Surrogate-model predictions for materials that may not exist (not calculations)

Compound, Space group, Case, Functional, Remark, Result
C12Zn12BIN8Ge, P-1, -, ML-r2SCAN+rVV10, -, bulk modulus 47.2 GPa
I4/m Ti5Se4(100) on Pmc21 AlGaN2(100) [wurtzite (11-20)], -, -, ML-r2SCAN+rVV10 with HSE06 band edges, this method failed a lab check, Schottky barrier to the conduction band 1.80 eV
Al2Hf2BaSi2 (103) surface, Immm, -, ML-r²SCAN, -, specific surface energy 1.04 J m-2
CoF3, Fd-3m, for T = 300 K, ML-r²SCAN, -, kL (no isotope scattering) 6.1 W/(m K)
AuPd2Zr, I4/mmm, -, ML-r²SCAN, -, predicted energy band gap 0.00 eV
RbKCu2O2, P1, -, ML-r2SCAN+U, -, G 10.0 GPa
Ti2Au3Si, P63/mmc, -, ML-r²SCAN, -, bulk modulus 152 GPa
Ge/In0.125Al0.5Ga0.375As on Si0.75Ge0.25(001), -, -, ML-HSE06 + SOC, this method failed a lab check, hole barrier from Ge into In0.125Al0.5Ga0.375As 0.82 eV